A fitted model's guesses for possibly hypothetical materials:

Calculations on PdMg₃Ca₃O₈ [P1̄] with ML-HSE06 yield a high-frequency dielectric constant of 3.90.

With ML-r²SCAN with HSE06's shift, we obtain for non-crystalline 67Y₂O₃-22Li₂O-11Na₂O (mol%) (remark: a learned potential made the glass; this method failed a lab check) a predicted Tauc optical gap of 5.00 eV.

With ML-r2SCAN, we obtain for BaZn2GaS4 [I-42m] an elastic shear modulus of 22.4 GPa.

Calculations on the B₀.₆Y₀.₄O₁.₅/gallium nitride interface with ML-r²SCAN with hybrid band edges (remark: a learned potential made the glass; this method failed a lab check) yield a ΔE_c (B₀.₆Y₀.₄O₁.₅ minus GaN) of 3.03 eV.

With ML-r2SCAN, we obtain for Li2MgHfZrN4 [P21/m] a bulk modulus B of 166 GPa.

With ML-r2SCAN, we obtain for Cs₃Zr₄S₈N₁₆ [P3̄m1] a bulk modulus B of 33.9 GPa.

With ML-r²SCAN+rVV10 with HSE06 band edges, we obtain for cubic nickel monoaluminide (111)/tetragonal CsAgO(101) (remark: this method failed a lab check) an electron Schottky barrier of 0.41 eV.

Calculations on Mo₆PtS₈ [P1̄] with ML-r2SCAN yield a bulk modulus B of 74 GPa.

Calculations on a rock-salt potassium fluoride (100)/orthorhombic SrSi₆N₈(110) heterostructure with ML-r²SCAN+rVV10 with HSE06 band edges yield a band offset VBM(KF) − VBM(SrSi₆N₈) of -4.08 eV.

Calculations on non-crystalline 40MgO-29.7SnO₂-27.7ZnO-2.6La₂O₃ (mol%) with ML-r²SCAN+rVV10 (remark: a learned potential made the glass) yield a volumetric mass density of 5.25 g/cm^3.

Calculations on the (100) surface of HfVIr [Cmcm] with ML-r2SCAN yield a surface energy of 2.70 J/m^2.

With ML-HSE06 + spin-orbit coupling, we obtain for Hg0.4375Zn0.5625Te/Cd0.6875Mg0.3125Te on ZnTe(110) (remark: this method failed a lab check) a band offset CBM(Cd₀.₆₈₇₅Mg₀.₃₁₂₅Te) − CBM(Hg₀.₄₃₇₅Zn₀.₅₆₂₅Te) of 0.44 eV.